P-3m1 La2O2Se(0001) grown on Cmc2_1 Bi2SiO5(110) by ML-r²SCAN+rVV10 with HSE06 band edges → valence-band offset (film minus the substrate) 1.56 eV